Surrogate-model predictions

- R-3m BaSiF6(11-20) on Fm-3m Cs2PtCl6(111): surrogate r²SCAN+rVV10 W$_{sep}$ 0.26 J m⁻²